Estimates, from a fitted model

For each compound: ML-estimated energy of formation [eV/atom]; ML-estimated thermal conductivity [W/(m K)]; ML-estimated Debye temperature θ_D [K]
La3Ga5O12 is -2.85 4.62 452
Pd3Cu4 is -0.12 145 307
Cs2K3TiI3Cl6 is -1.90 0.411 136
BaPtF6 is -2.61 1.20 231
H2TiO3 (C2/c) is -2.13 2.92 525
Tl3F2 is -1.32 1.40 113
RbAuI4 is -0.63 0.438 97.8
Ta0.2Nb2.8AgO8 is -2.54 1.79 390
NaAs is -0.40 1.38 242
Li9Ga4 is -0.24 33.2 370
Ga3Hg2F11 is -2.43 1.92 281
Pd5P is -0.35 24.2 256
InBr2 is -0.94 1.12 113
La3HfTe9S is -1.28 11.4 189
MgP2 is -0.53 7.2 412
ScSe0.532S0.798 is -2.10 10.9 358
Ba3TeS6 is -1.54 0.86 210
NaAsI4 is -0.54 0.414 120
Bi0.73Sb0.27 is -0.01 9.2 136
RbHg5Cl11 is -0.95 0.363 119
YbIn2 is -0.50 9.9 209
K4YbAlF10 is -3.62 1.63 331
LiCd13 is -0.04 64 195
O23Sm6TiZr6 is -3.77 1.62 512